Learned estimates of DFT results for possibly hypothetical materials (not simulated directly)

[ML-DFT (r2SCAN)] Ge(OH)Cl [C2/m], neutral V_{Ge}, Ge-rich conditions: ΔE_f = 1.88 eV
[ML-r2SCAN+rVV10] BePtBr6 [P3221], neutral Br vacancy, Br-rich: ΔE_f = 1.52 eV
[ML-r2SCAN+rVV10] W2SeS3 [P-6m2], neutral Se vacancy, Se-rich: ΔE_f = 2.78 eV
[ML-DFT (r2SCAN)] CuAu3Zn [C2/c], neutral V_{Zn}, Zn-rich conditions: ΔE_f = 0.93 eV
[ML-DFT (r2SCAN)] Mg4HgTe5 [R3m], neutral V_{Mg}, Mg-rich conditions: ΔE_f = 3.73 eV
[ML-r2SCAN+rVV10] SeO2 [C2/c], neutral O vacancy, O-rich: ΔE_f = 1.79 eV
[ML-r2SCAN+U] ZnBa3Ga4O10 [P1], neutral O vacancy, O-rich: ΔE_f = 3.88 eV
[ML-DFT (r2SCAN)] MgAuNi2 [I4/mmm], neutral V_{Mg}, Mg-rich conditions: ΔE_f = 2.09 eV
[ML-r2SCAN+rVV10] AgAlSeS [Cc], neutral V_{Ag}, Ag-rich conditions: ΔE_f = 0.96 eV
[ML-DFT (r2SCAN)] LiZnF3 [R-3], neutral F vacancy, F-rich: ΔE_f = 5.86 eV
[ML-r2SCAN+rVV10] Be9P2Se6 [Imm2], neutral V_{Be}, Be-rich conditions: ΔE_f = 1.55 eV
[ML-DFT (r2SCAN)] Co4Rh4Si [R3], neutral V_{Rh}, Rh-rich conditions: ΔE_f = 1.30 eV